Approximate values from a learned model for possibly hypothetical materials

ML-DFT-HSE06 run on CoGeN2 (space group Pna21, no. 33) finished: predicted lowest direct bandgap = 3.05 eV
ML-DFT-r2SCAN run on CaCdOS (space group P63mc) finished: predicted lowest direct bandgap = 2.47 eV
ML-r2SCAN+U run on Sr3CoAl4O10 (space group Pca21, no. 29) finished: predicted lowest direct bandgap = 3.40 eV
ML-DFT-HSE06 run on CrU3O8 (space group P-6, no. 174) finished: predicted lowest direct bandgap = 2.23 eV